# A fitted model's guesses for materials that may not exist (not first-principles results)

compound	symmetry	system	theory	remark	result
LiRu2Al10	Cmcm	-	ML-r2SCAN	-	predicted band-gap energy 0.00 eV
Ru(10-10)/ML GeSe junction	-	-	ML-r2SCAN+rVV10	-	unrelaxed work of separation W_sep 3.93 J/m2
HfPt4	I4/m	-	ML-r2SCAN	-	B_0 246 GPa
BPSe3	P2_1/c	(1 0 0) facet	ML-r2SCAN+rVV10	-	IP 5.76 eV
CuAuGa3	Cmcm	-	ML-r2SCAN	-	ΔH_f -0.09 eV per atom
V3Rh on CdTe(001)	-	-	ML-r2SCAN with HSE06 band edges	this method failed a lab check	electron barrier height 0.52 eV
SrCaCu2Ge2	P4/nmm	(1 0 3) facet	ML-PBEsol	-	vacuum work function 3.48 eV
CaLaMg4Sc2	Pm	-	ML-r2SCAN	-	ΔH_f -0.02 eV per atom
BaLu2Zr4Se4O8	P-4	-	ML-r2SCAN+rVV10	-	ΔH_f -3.14 eV per atom
Co3Sn4	C2/m	(001) surface	ML-RPBE	-	RPBE-calculated hydrogen adsorption energy ΔE_H* -0.26 eV
Ni6Zn5Ge	Cmmm	-	ML-r2SCAN	-	predicted band-gap energy 0.00 eV
Ba5In2Bi5	C2/m	-	ML-r2SCAN+rVV10	-	ΔH_f -0.89 eV per atom